Machine-learning estimates, not calculations

We ran ML-predicted r2SCAN+rVV10 on Pm-3n V3Ge(100) on I4/m Ta4N5(001) and found that its ideal work of separation (W_sep) is 3.39 J m-2.